{"compound": "Cu3LuSe3", "space_group": "Pnma", "system": "Se on Lu's site, in the growth that favours it most", "method": "ML-r²SCAN with HSE06 band edges", "remark": "further charges may be stable", "defect formation energy with EF halfway between the VBM and CBM [eV]": 1.40}
{"compound": "wadeite (K2ZrSi3O9)", "system": "substitutional B impurity at the Si site (B_Si), in the growth that favours it most", "method": "ML-r²SCAN with HSE06 band edges", "remark": "further charges may be stable", "defect formation energy with EF halfway between the VBM and CBM [eV]": 0.74}
{"compound": "BaMgSnAs2", "space_group": "Cmc21", "system": "As vacancy, in the growth that favours it most", "method": "ML-r²SCAN+rVV10 with HSE06 band edges", "remark": "further charges may be stable", "defect formation energy with EF halfway between the VBM and CBM [eV]": 1.41}
{"compound": "Ca3Al2Si3O12", "space_group": "Ia-3d, #230", "system": "substitutional Be impurity at the Al site (Be_Al), in the growth that favours it most", "method": "ML-r²SCAN with HSE06 band edges", "remark": "further charges may be stable", "defect formation energy with EF halfway between the VBM and CBM [eV]": 0.95}
{"compound": "Na2Se (disodium selenide)", "space_group": "Fm-3m, #225", "system": "substitutional As impurity at the Se site (As_Se), in the growth that favours it most", "method": "ML-r²SCAN+rVV10 with HSE06 band edges", "remark": "further charges may be stable", "defect formation energy with EF halfway between the VBM and CBM [eV]": 0.85}
{"compound": "HgBeSe2", "space_group": "Pna21, #33", "system": "substitutional Pd impurity at the Hg site (Pd_Hg), in the growth that favours it most", "method": "ML-r²SCAN with HSE06 band edges", "remark": "further charges may be stable", "defect formation energy with EF halfway between the VBM and CBM [eV]": 1.12}
{"compound": "TiSiO4", "space_group": "F-43m", "system": "interstitial H, in the growth that favours it most", "method": "ML-r²SCAN with HSE06 band edges", "remark": "further charges may be stable", "defect formation energy with EF halfway between the VBM and CBM [eV]": 1.19}
{"compound": "LiIn5S8", "space_group": "F-43m, #216", "system": "substitutional Cl impurity at the S site (Cl_S)", "method": "an ML model of the study of a defect (r²SCAN, against HSE06's band edges)", "remark": "further charges may be stable", "formation energy of the defect with the Fermi level at mid-gap, under growth conditions that favour it [eV]": -0.82}
{"compound": "CdGa2SiP4", "space_group": "I-42m, #121", "system": "substitutional N impurity at the P site (N_P), in the growth that favours it most", "method": "ML-r²SCAN with HSE06 band edges", "remark": "further charges may be stable", "defect formation energy with EF halfway between the VBM and CBM [eV]": 1.92}
{"compound": "α-cuprous aluminum chloride", "system": "substitutional Se impurity at the Cl site (Se_Cl), in the growth that favours it most", "method": "ML-r²SCAN with HSE06 band edges", "remark": "further charges may be stable", "defect formation energy with EF halfway between the VBM and CBM [eV]": 1.09}
{"compound": "BeGa2SiN4", "space_group": "I-4, #82", "system": "H at an interstitial site (H_i)", "method": "an ML model of the study of a defect (r²SCAN, against HSE06's band edges, with one trapped carrier's self-interaction removed)", "remark": "further charges may be stable", "formation energy of the defect with the Fermi level at mid-gap, under growth conditions that favour it [eV]": 2.04}
{"compound": "Cd2Ti3O8", "space_group": "C2/m, #12", "system": "Cd antisite on the Ti site (Cd_Ti), in the growth that favours it most", "method": "ML-r²SCAN+rVV10 with HSE06 band edges", "remark": "further charges may be stable", "defect formation energy with EF halfway between the VBM and CBM [eV]": 1.99}
{"compound": "CdBi6V4O20", "space_group": "P-1", "system": "Cd on Bi's site, in the growth that favours it most", "method": "ML-r²SCAN with HSE06 band edges", "remark": "further charges may be stable", "defect formation energy with EF halfway between the VBM and CBM [eV]": 0.60}
{"compound": "SrMgGe2O6", "space_group": "C2/c", "system": "Li on Mg's site, in the growth that favours it most", "method": "ML-r²SCAN with HSE06 band edges", "remark": "further charges may be stable", "defect formation energy with EF halfway between the VBM and CBM [eV]": 0.74}
{"compound": "Cd3BeSe4", "space_group": "P-43m", "system": "Li on Cd's site", "method": "an ML model of the study of a defect (r²SCAN+rVV10, against HSE06's band edges, with one trapped carrier's self-interaction removed)", "remark": "further charges may be stable", "formation energy of the defect with the Fermi level at mid-gap, under growth conditions that favour it [eV]": 0.11}
{"compound": "BaSiP2", "space_group": "P41212, #92", "system": "substitutional K impurity at the Ba site (K_Ba)", "method": "an ML model of the study of a defect (r²SCAN, against HSE06's band edges)", "remark": "further charges may be stable", "formation energy of the defect with the Fermi level at mid-gap, under growth conditions that favour it [eV]": 0.34}
{"compound": "BiSbO4 (bismuth antimonate)", "space_group": "Pnna, #52", "system": "Li at an interstitial site (Li_i)", "method": "an ML model of the study of a defect (r²SCAN, against HSE06's band edges, with one trapped carrier's self-interaction removed)", "remark": "further charges may be stable", "formation energy of the defect with the Fermi level at mid-gap, under growth conditions that favour it [eV]": 0.06}
{"compound": "Ba3Zn4Si3Te5O20", "space_group": "P312, #149", "system": "substitutional Br impurity at the O site (Br_O), in the growth that favours it most", "method": "ML-r²SCAN with HSE06 band edges", "remark": "further charges may be stable", "defect formation energy with EF halfway between the VBM and CBM [eV]": 1.97}
{"compound": "KAlO2 (potassium metaaluminate)", "space_group": "Pbca, #61", "system": "substitutional Mn impurity at the Al site (Mn_Al)", "method": "an ML model of the study of a defect (r²SCAN, against HSE06's band edges, with one trapped carrier's self-interaction removed)", "remark": "further charges may be stable", "formation energy of the defect with the Fermi level at mid-gap, under growth conditions that favour it [eV]": 0.56}
{"compound": "ZrIn2GeN4", "space_group": "I-42m, #121", "system": "substitutional Fe impurity at the Ge site (Fe_Ge)", "method": "an ML model of the study of a defect (r²SCAN, against HSE06's band edges)", "remark": "further charges may be stable", "formation energy of the defect with the Fermi level at mid-gap, under growth conditions that favour it [eV]": 0.91}
{"compound": "Ba3Nb2O2(PO4)4", "space_group": "P-1, #2", "system": "substitutional Hg impurity at the Ba site (Hg_Ba), in the growth that favours it most", "method": "ML-r²SCAN with HSE06 band edges", "remark": "further charges may be stable", "defect formation energy with EF halfway between the VBM and CBM [eV]": 0.93}
{"compound": "Al2CS", "space_group": "Pna21, #33", "system": "substitutional B impurity at the C site (B_C)", "method": "an ML model of the study of a defect (r²SCAN+rVV10, against HSE06's band edges)", "remark": "further charges may be stable", "formation energy of the defect with the Fermi level at mid-gap, under growth conditions that favour it [eV]": 1.71}
{"compound": "CsLaTe2", "space_group": "R-3m, #166", "system": "Cs vacancy (V_Cs), in the growth that favours it most", "method": "ML-r²SCAN+rVV10 with HSE06 band edges", "remark": "further charges may be stable", "defect formation energy with EF halfway between the VBM and CBM [eV]": 0.29}
{"compound": "Ba2PdSi2O7", "space_group": "C2/m, #12", "system": "substitutional H impurity at the O site (H_O), in the growth that favours it most", "method": "ML-r²SCAN with HSE06 band edges", "remark": "further charges may be stable", "defect formation energy with EF halfway between the VBM and CBM [eV]": 2.39}
{"compound": "BeSiN2", "space_group": "I-42d", "system": "C on N's site", "method": "an ML model of the study of a defect (r²SCAN, against HSE06's band edges)", "remark": "further charges may be stable", "formation energy of the defect with the Fermi level at mid-gap, under growth conditions that favour it [eV]": 2.26}
{"compound": "Ag2Ga2Te3S", "space_group": "C2", "system": "Sn on Te's site", "method": "an ML model of the study of a defect (r²SCAN+rVV10, against HSE06's band edges)", "remark": "further charges may be stable", "formation energy of the defect with the Fermi level at mid-gap, under growth conditions that favour it [eV]": 1.69}
{"compound": "MgSeO3 (magnesium selenite)", "space_group": "Pnma, #62", "system": "substitutional Cu impurity at the Mg site (Cu_Mg), in the growth that favours it most", "method": "ML-r²SCAN with HSE06 band edges", "remark": "further charges may be stable", "defect formation energy with EF halfway between the VBM and CBM [eV]": 0.42}
{"compound": "YSc2In3Se6", "space_group": "C2/m, #12", "system": "substitutional Mg impurity at the Sc site (Mg_Sc), in the growth that favours it most", "method": "ML-r²SCAN+rVV10 with HSE06 band edges", "remark": "further charges may be stable", "defect formation energy with EF halfway between the VBM and CBM [eV]": -0.37}
{"compound": "NaMnAs", "space_group": "P4/nmm", "system": "Mg on Na's site, in the growth that favours it most", "method": "ML-r²SCAN with HSE06 band edges", "remark": "further charges may be stable", "defect formation energy with EF halfway between the VBM and CBM [eV]": 0.78}
{"compound": "ordered LiTa0.25Nb0.75O3", "space_group": "R3, #146", "system": "substitutional F impurity at the O site (F_O), in the growth that favours it most", "method": "ML-r²SCAN with HSE06 band edges", "remark": "further charges may be stable", "defect formation energy with EF halfway between the VBM and CBM [eV]": -0.83}
{"compound": "AgBe₃GaS₅", "space_group": "P1, triclinic", "system": "Ag-on-Be antisite", "method": "an ML model of the study of a defect (r²SCAN, against HSE06's band edges, with one trapped carrier's self-interaction removed)", "remark": "further charges may be stable", "formation energy of the defect with the Fermi level at mid-gap, under growth conditions that favour it [eV]": -0.10}
{"compound": "BaSr2GaO4F", "space_group": "I4/mcm, #140", "system": "substitutional Cl impurity at the O site (Cl_O), in the growth that favours it most", "method": "ML-r²SCAN with HSE06 band edges", "remark": "further charges may be stable", "defect formation energy with EF halfway between the VBM and CBM [eV]": 1.82}